Task: estimate the ML-hybrid DFT (HSE06) result for Ru2Nb2Ba3Se12 (space group Pn-3m, cubic).
Answer: estimated band gap 0.32 eV

Q: What does ML-hybrid DFT (HSE06) give for C13H8Br2ClVO (space group P-1)?
A: The estimated band gap is 2.68 eV.

Task: estimate the ML-hybrid DFT (HSE06) result for Ga8RuMo7O32 (space group C2).
Answer: estimated band gap 1.51 eV

Q: What does ML-hybrid DFT (HSE06) give for Cr3Mn3O8 (space group C2/m, monoclinic)?
A: The estimated band gap is 2.63 eV.

Task: estimate the ML-G0W0 with spin-orbit coupling result for Be2In2Ga2SeS7 (space group P1).
Answer: estimated band gap 3.61 eV

Q: What does ML-hybrid DFT (HSE06) give for Bi2Li5Na4Cl17 (space group P21/m, monoclinic)?
A: The estimated band gap is 1.20 eV.

Q: What does ML-hybrid DFT (HSE06) give for CsPCl6 (space group C2/c, monoclinic)?
A: The estimated band gap is 3.30 eV.

Q: What does ML-hybrid DFT (HSE06) give for RuGa2SeSO (space group Pbcm, orthorhombic)?
A: The estimated band gap is 1.03 eV.

Q: What does ML-hybrid DFT (HSE06) give for YGaAs (space group Pnma)?
A: The estimated band gap is 0.00 eV.

Q: What does ML-GW (G₀W₀@r²SCAN) give for Sr3YFeN4 (space group P21/m)?
A: The estimated band gap is 1.23 eV.

Q: What does ML-hybrid DFT (HSE06) give for SnMgSe (space group P4/nmm, tetragonal)?
A: The estimated band gap is 0.00 eV.

Task: estimate the ML-hybrid DFT (HSE06) result for Sn2AgKBr6 (space group P2, monoclinic).
Answer: estimated band gap 3.05 eV

Task: estimate the ML-hybrid DFT (HSE06) result for SbAgMg2F8 (space group Cc, monoclinic).
Answer: estimated band gap 4.56 eV

Q: What does ML-hybrid DFT (HSE06) give for InPdSbS4 (space group P-6, hexagonal)?
A: The estimated band gap is 1.15 eV.

Q: What does ML-hybrid DFT (HSE06) give for MnKRb2F6 (space group R-3m, rhombohedral)?
A: The estimated band gap is 3.35 eV.

Q: What does ML-hybrid DFT (HSE06) give for TiP (space group I41md)?
A: The estimated band gap is 0.00 eV.

Q: What does ML-hybrid DFT (HSE06) give for Mn2GeO4 (space group Pnma)?
A: The estimated band gap is 2.79 eV.

Q: What does ML-hybrid DFT (HSE06) give for Rh2CuS4 (space group Fd-3m, cubic)?
A: The estimated band gap is 0.00 eV.

Task: estimate the ML-hybrid DFT (HSE06) result for MnCrSbF6 (space group P-1).
Answer: estimated band gap 2.94 eV

Task: estimate the ML-hybrid DFT (HSE06) result for HgNaPo (space group I-43m, cubic).
Answer: estimated band gap 0.28 eV

Task: estimate the ML-hybrid DFT (HSE06) result for Al2CaSe4 (space group Fddd, orthorhombic).
Answer: estimated band gap 3.92 eV

Q: What does ML-hybrid DFT (HSE06) give for Ti2HgCaO6 (space group Pmn21, orthorhombic)?
A: The estimated band gap is 3.37 eV.

Task: estimate the ML-hybrid DFT (HSE06) result for C28H32O4P2 (space group P-421m, tetragonal).
Answer: estimated band gap 4.28 eV

Task: estimate the ML-HSEsol result for Tl5Ba3Cs2Te6Se4 (space group Pm, monoclinic).
Answer: estimated band gap 0.00 eV

Task: estimate the ML-hybrid DFT (HSE06) result for Ti3Sb4 (space group I-43d, cubic).
Answer: estimated band gap 0.00 eV

Q: What does ML-hybrid DFT (HSE06) give for MoYBaKO6 (space group R3m, rhombohedral)?
A: The estimated band gap is 3.34 eV.

Q: What does ML-hybrid DFT (HSE06) give for Ba6ZrO8 (space group Fm-3m)?
A: The estimated band gap is 3.98 eV.

Q: What does ML-hybrid DFT (HSE06) give for Sn9Sb6OSe2 (space group P1, triclinic)?
A: The estimated band gap is 0.00 eV.

Task: estimate the ML-hybrid DFT (HSE06) result for C20H18N4O4 (space group P-1).
Answer: estimated band gap 3.22 eV

Task: estimate the ML-hybrid DFT (HSE06) result for Al4La2Ba6O15 (space group C2, monoclinic).
Answer: estimated band gap 5.62 eV

Task: estimate the ML-hybrid DFT (HSE06) result for Au2PtBi6Cr6ZnSe6 (space group P1, triclinic).
Answer: estimated band gap 0.00 eV

Task: estimate the ML-hybrid DFT (HSE06) result for EuCs2Cl4 (space group I4122, tetragonal).
Answer: estimated band gap 3.13 eV